These calculated values have been blurred a little, so none is exact

Task: estimate the approximate HSE06 result for a complex of S at an O site and the O vacancy in monoclinic HfO2 (P21/c) (remark: a level of S_O–v_O may be missing).
Answer: binding energy with pair and constituents neutral 0.13 eV